These calculated values have been blurred a little, so none is exact.

The approximate r²SCAN+rVV10 with HSE06 band edges prediction for the band offset CBM(Mo<sub>0.5</sub>W<sub>0.5</sub>Te<sub>2</sub>) − CBM(MoSTe) of monolayer Mo<sub>0.5</sub>W<sub>0.5</sub>Te<sub>2</sub> stacked on monolayer MoSTe is -0.7 eV.
The short answer is that the approximate DFT (r2SCAN) E<sub>b</sub> for In<sub>Cd</sub><sup>•</sup> + Na<sub>Cd</sub>′ → (In<sub>Cd</sub>–Na<sub>Cd</sub>)<sup>×</sup> (energy cost of separating the pair) for In<sub>Cd</sub>-Na<sub>Cd</sub> in zinc blende cadmium telluride (F-43m, No. 216) is about 0.5 eV.
With the approximate DFT (r2SCAN) functional, the E<sub>b</sub> for P<sub>Si</sub><sup>•</sup> + V<sub>N</sub><sup>•</sup> → (P<sub>Si</sub>–V<sub>N</sub>)<sup>••</sup> (energy cost of separating the pair) for P on Si's site next to a vacancy of N in β-Si3N4 (P63/m) (remark: P_Si–v_N can rearrange into a lower defect) works out to about 0.36 eV.
Within the approximate r²SCAN+rVV10 with HSE06 band edges approximation, the band offset VBM(WSi<sub>2</sub>N<sub>4</sub>) − VBM(ZnPS<sub>3</sub>) for monolayer ZnPS<sub>3</sub> stacked on monolayer WSi<sub>2</sub>N<sub>4</sub> (remark: this method failed a lab check: barrier for holes) takes the value 0.96 eV.
The approximate DFT (r2SCAN) number for the migration barrier for 3D diffusion of antimony hopping between interstitial positions in bixbyite yttrium oxide (Ia-3, No. 206, q=+5) (remark: r2SCAN's barrier changed by -0.42 eV from the smaller supercell to the larger, so it may not be converged in the cell's size; In r2SCAN a form with the displaced host atom further from the guest, or the host further rearranged, lies up to 0.3 eV below the lowest compact form) is about 1.95 eV.
The predicted ΔE relative to the closest pair (lowest found, q = 0, d = 4.71 Å) for B<sub>Ge</sub>-N<sub>Ge</sub> in germanium-I, using approximate DFT (r2SCAN), is -0.3 eV.
The approximate PBE0 data give the (1-/2-) CTL below the CBM for V<sub>O</sub>-V<sub>O</sub> in alpha-quartz silica (remark: at or just beyond a band edge in HSE06) as 0.09 eV.
In approximate hybrid DFT (HSE06), the E<sub>b</sub> for Fermi energy at the valence band edge (energy cost of separating the pair) associated with B<sub>Ga</sub>-H<sub>i</sub> in wurtzite gallium nitride (P6<sub>3</sub>mc, No. 186) is about 1.33 eV.
The approximate DFT (r2SCAN) prediction for the E(Si site, 1st atomic layer of Si) − E(main interface site) of P incorporated on Ge or Si sites at the boundary between the Ge layer and the underlying Si(110) (1.59·10¹⁴ at./cm²) is about 0.12 eV.
Note that the approximate DFT (r2SCAN) migration barrier for 3D diffusion for antimony hopping between interstitial positions in zinc blende ZnTe (F-43m, No. 216, q=+1) is about 0.71 eV.
What does approximate r²SCAN+rVV10 give for the work of interfacial separation of the cubic Ni<sub>3</sub>Ge(111)/hexagonal C(0001) interface? 0.55 J/m2.
If approximate DFT (r2SCAN) is used for H migration by the interstitial mechanism in BN (F-43m, zinc-blende, charge -1), the resulting migration barrier for 3D diffusion is 1.39 eV.
When Al on Hf's site next to Ga on Hf's site in HfZrO4 (Pc, an ordered alloy) (remark: some electrons of Al_Hf–Ga_Hf(-4) may be the host's own; Al_Hf–Ga_Hf(-4) may not be converged) is treated with approximate DFT (r2SCAN), the (2-/4-) CTL above the VBM is 4.58 eV.
With exchange and correlation described by approximate DFT (r2SCAN), the E<sub>b</sub> for Al<sub>Si</sub>′ + V<sub>Si</sub><sup>×</sup> → (Al<sub>Si</sub>–V<sub>Si</sub>)′ (energy cost of separating the pair) for Al<sub>Si</sub>-V<sub>Si</sub> in 4H-silicon carbide (P6<sub>3</sub>mc, No. 186) (remark: Al_Si–v_Si(-1) can rearrange into a lower defect; Al_Si–v_Si can rearrange into a lower defect; v_Si can rearrange into a lower defect) is about 0.0 eV.
The approximate hybrid DFT (HSE06) ΔE<sub>m</sub> for migration in the (0 0 1) plane for copper hopping between interstitial positions in hexagonal lanthanum oxide (P-3m1, No. 164, q=+2, unpaired electrons: 1) (remark: The lowest form's or the saddle's largest moves, in the smaller cell and then in HSE06, add up to over 0.8 Å, so HSE06's value is less sure) is 0.31 eV.
The approximate DFT (r2SCAN) functional places the Arrhenius activation energy for diffusion for Mg migration by the vacancy mechanism in Cu (Fm-3m, fcc, on Cu's site, paired with a vacancy of Cu) at about 1.6 eV.
For reference, the approximate HSE06+SOC band offset VBM(In<sub>0.875</sub>Al<sub>0.125</sub>As) − VBM(In<sub>0.3125</sub>Al<sub>0.6875</sub>As<sub>0.875</sub>Sb<sub>0.125</sub>) for In0.875Al0.125As/In0.3125Al0.6875As0.875Sb0.125 on InP(001) is 0.27 eV.
